# ML estimates

compound & space group & case & method & site-exchange energy for two neighboring atoms [eV] \\
\hline
rhombohedral HfTl$_{2}$S$_{2}$ & R$\bar{3}$m & sulfur–hafnium anti-site defect pair, charge: 0 & ML-r2SCAN meta-GGA & 5.6 \\
rhombohedral CuCsO$_{2}$ & R$\bar{3}$ & cesium–copper anti-site defect pair, charge: 0 & ML-r²SCAN+U & 4.1 \\
orthorhombic SnInNi$_{2}$ & Pmmn & tin–indium anti-site defect pair, charge: 0 & ML-r2SCAN meta-GGA & 0.3 \\
rhombohedral Bi$_{17}$Se$_{4}$ & R$\bar{3}$m & selenium–bismuth anti-site defect pair, charge: 0 & ML-r2SCAN meta-GGA & 0.4 \\
monoclinic SiAs$_{2}$S$_{5}$ & P2/c & arsenic–silicon anti-site defect pair, charge: 0 & ML-r2SCAN meta-GGA & 1.8 \\
rhombohedral Nb$_{3}$Ti$_{3}$Ge$_{2}$ & R32 & niobium–titanium anti-site defect pair, charge: 0 & ML-r2SCAN meta-GGA & 0.0 \\
cubic InV$_{3}$ & Pm$\bar{3}$n & indium–vanadium anti-site defect pair, charge: 0 & ML-r2SCAN meta-GGA & 1.1 \\
rhombohedral CoIn$_{6}$O$_{12}$ & R$\bar{3}$ & indium–cobalt anti-site defect pair, charge: 0 & ML-r2SCAN meta-GGA & 1.0 \\
Pd$_2$RuIn & Fm$\bar{3}$m & paired In-on-Ru and Ru-on-In antisites, charge: 0 & ML-r2SCAN meta-GGA & 0.1 \\
tetragonal AlInBaSe$_{4}$ & P4/nbm & indium–aluminum anti-site defect pair, charge: 0 & ML-r²SCAN+rVV10 & 0.5 \\
rhombohedral Ru$_{3}$Sr & R$\bar{3}$m & strontium–ruthenium anti-site defect pair, charge: 0 & ML-r2SCAN meta-GGA & 3.0 \\
tetragonal Cd$_{2}$GeSe$_{4}$ & I$\bar{4}$2m & germanium–cadmium anti-site defect pair, charge: 0 & ML-r²SCAN+rVV10 & 1.6 \\